ML-HSE predicts that the C<sub>5</sub>H<sub>6</sub>N<sub>4</sub>O<sub>4</sub> (010) surface (P2<sub>1</sub>/c) (from the bulk band edges) has a VBM depth below vacuum of 6.95 eV.
ML-r²SCAN predicts that Sc<sub>4</sub>GaAlN<sub>2</sub> (P-6m2) has an elastic shear modulus of 87 GPa.
ML-r2SCAN+rVV10 with HSE06 band edges predicts that a Co(0001) contact to 1L-α-In<sub>2</sub>Se<sub>3</sub> (tetrahedral In down) (remark: this method failed a lab check) has a barrier height Φ<sub>Bn</sub> of 0.14 eV.
ML-r2SCAN with HSE06 band edges predicts that Ti2Pd3 on ZnTe(001) (remark: this method failed a lab check) has a barrier height Φ<sub>Bn</sub> of 1.21 eV.
ML-r²SCAN gives LiRh<sub>4</sub>S<sub>8</sub> (P-3m1) a predicted energy band gap of 0.00 eV.
ML-GGA-PBEsol predicts that N2O (P-3m1) has an elastic shear modulus of 5.4 GPa.
an ML model of a learned potential predicts that a-SiSrTaON (24.1 at.% Si, 13.5 at.% Sr, 3.3 at.% Ta, 37.9 at.% O and 21.3 at.% N) has a ρ<sub>mass</sub> of 3.86 g/cm³.
ML-r²SCAN predicts that Y<sub>3</sub>Ca in contact with a-HfO<sub>2</sub> (remark: a learned potential made the glass; this method failed a lab check) has an effective work function of 3.24 eV.
an ML model of the study of a defect (r2SCAN, against HSE06's band edges, with one trapped carrier's self-interaction removed) gives an interstitial H atom in Cd<sub>2</sub>TiO<sub>4</sub> (R-3) (remark: further charges may be stable) an energy of formation of the defect with the Fermi energy at the gap centre, in the growth limit that favours it of -0.10 eV.
ML-r2SCAN with HSE06 band edges gives an As monovacancy in GaAsO<sub>4</sub> (Pnc2) (at the allowed chemical potentials that minimize its formation energy) (remark: further charges may be stable) a formation energy (E<sub>F</sub> = E<sub>g</sub>/2) of 8.16 eV.
an ML model of a dielectric-dependent hybrid + SOC gives the SrZrO<sub>3</sub>/LaAl<sub>0.5</sub>Y<sub>0.5</sub>O<sub>3</sub> interface on a (001) SrTiO<sub>3</sub> substrate (remark: this method failed a lab check) a valence band discontinuity ΔE<sub>v</sub> (positive if higher in SrZrO<sub>3</sub>) of -0.36 eV.
ML-r2SCAN+rVV10 predicts that trigonal La<sub>2</sub>O<sub>3</sub>(01-11) covered by CsAuCl<sub>3</sub>(112) (remark: this method failed a lab check) has a separation work of 0.47 J/m².
ML-r²SCAN gives the H impurity in Ag at T = 800 K a free energy of grain boundary segregation of 0.01 eV.
ML-r²SCAN predicts that Cu<sub>3</sub>Mg<sub>2</sub>AsO<sub>6</sub> (C2/m) (remark: without LO-TO splitting) has a highest phonon wavenumber at q = 0 (without LO–TO splitting) of 735 cm⁻¹.
ML-r2SCAN+rVV10 gives a Sb(0001)/Al-ended Ta<sub>2</sub>AlC(0001) stack (remark: this method failed a lab check) an ideal work of separation (W<sub>sep</sub>) of 1.04 J/m².
ML-r2SCAN with hybrid band edges gives a-Zr<sub>0.7</sub>Tb<sub>0.3</sub>O<sub>1.85</sub>/4H-SiC (remark: a learned potential made the glass; this method failed a lab check; 4f levels left out) a conduction band discontinuity ΔE<sub>c</sub> (positive if higher in Zr<sub>0.7</sub>Tb<sub>0.3</sub>O<sub>1.85</sub>) of 0.27 eV.
ML-r2SCAN+rVV10 predicts that BaFe<sub>2</sub>Bi<sub>2</sub> (I4/mmm) has a Drude plasma energy ħΩ_p of 1.32 eV.
ML-r²SCAN gives Ca3Nb on amorphous Al2O3 (remark: a learned potential made the glass; this method failed a lab check) an effective work function of 3.29 eV.
ML-GGA-PBEsol gives AgCu (P4/nmm) a room-temperature resistivity of 2.44 μΩ·cm.
an ML model of a dielectric-dependent hybrid + SOC predicts that the CaZrO<sub>3</sub>/PbSnO<sub>3</sub> interface on a (001) CaZrO<sub>3</sub> substrate (remark: this method failed a lab check) has a valence band discontinuity ΔE<sub>v</sub> (positive if higher in CaZrO<sub>3</sub>) of -0.98 eV.
ML-r²SCAN predicts that a neutral Fe monovacancy in TiFe<sub>2</sub> (Fddd) (Fe-rich) has a defect formation enthalpy ΔH<sub>f</sub> of 2.37 eV.
ML-r2SCAN+rVV10 predicts that FrAgCs2Se2 (C2/m) has an effective mass of electrons of 0.37 m₀.
ML-r2SCAN and HSE06 gives CrAsS (P2<sub>1</sub>3) a static k value of 14.1.
ML-r2SCAN+rVV10 gives amorphous tin zinc indium gallium oxide (Sn<sub>0.32</sub>Zn<sub>0.3</sub>In<sub>0.26</sub>Ga<sub>0.12</sub>O<sub>1.51</sub>) (remark: a learned potential made the glass) an energy of formation of -1.75 eV per atom.